Machine-learning estimates, not calculations

ML-predicted r2SCAN+rVV10 run on film of In (110) [I4/mmm] on TiGa3 (101) [I4/mmm] finished: W_sep = 1.83 J m⁻²